Surrogate-model predictions

At the ML-HSE level, an Ag substitutional on Si adjacent to a Co substitutional on Si in 4H-SiC (P6_3mc) shows an Eb (positive means attraction) for (Ag_Si-Co_Si)^-4 from Ag_Si^-2 + Co_Si^-2 of -1.02 eV.
According to ML-predicted HSE, a Zr substitutional on Y adjacent to interstitial K in cubic Y2O3 (Ia-3) has an Eb (positive means attraction) for Fermi energy at the conduction band edge of 0.25 eV.
According to ML-estimated HSE, a S substitutional on As adjacent to interstitial Cu in CuAu-type In0.5Ga0.5As (long-range-ordered alloy) has an Eb (positive means attraction) for (S_As-Cu_i)^+2 from S_As^+1 + Cu_i^+1 of -0.34 eV.
According to ML-predicted HSE, a Si substitutional on Ti adjacent to a Sn substitutional on Sr in antiferrodistortive SrTiO3 has an Eb (positive means attraction) for (Si_Ti-Sn_Sr)^0 from Si_Ti^0 + Sn_Sr^0 of -0.02 eV.
At the surrogate HSE level, a Ti substitutional on Al adjacent to interstitial Li in wurtzite AlN shows an Eb (positive means attraction) for (Ti_Al-Li_i)^0 from Ti_Al^-1 + Li_i^+1 of 1.18 eV.
At the ML-HSE level, a Si substitutional on N adjacent to interstitial F in wurtzite GaN (P6_3mc) shows an Eb (positive means attraction) for (Si_N-F_i)^+5 from Si_N^+3 + F_i^+1 + h⁺ of 3.55 eV.
At the surrogate HSE level, Ba on W's site next to Cl on S's site in 2H-WS2 (P63/mmc) shows an Eb (positive means attraction) for Fermi energy at mid-gap of 1.6 eV.
According to surrogate HSE, a Nb substitutional on Hf adjacent to a native O interstitial in HfO2 (Pca2_1) has an Eb (positive means attraction) for (Nb_Hf-O_i)^-3 from Nb_Hf^-1 + O_i^-2 of 0.09 eV.
According to surrogate HSE, an Y substitutional on Zr adjacent to interstitial vanadium in m-ZrO2 has an Eb (positive means attraction) for (Y_Zr-vanadium_i)^-2 from Y_Zr^-1 + vanadium_i^-1 of 0.04 eV.
According to ML-estimated HSE, a P substitutional on Hf adjacent to a Zr antisite on the O site in ordered Hf0.5Zr0.5O2 (Pc) (long-range-ordered alloy) has an Eb (positive means attraction) for (P_Hf-Zr_O)^-2 from P_Hf^-1 + Zr_O^-1 of 2.96 eV.
At the ML-predicted HSE level, a Fe substitutional on Si adjacent to interstitial H in sinoite (Si2N2O) shows an Eb (positive means attraction) for Fermi energy at the valence band edge of 0.38 eV.
At the estimated HSE level, an As substitutional on Si adjacent to interstitial Li in α-quartz SiO2 (P3_221) shows an Eb (positive means attraction) for neutral defects of 4.89 eV.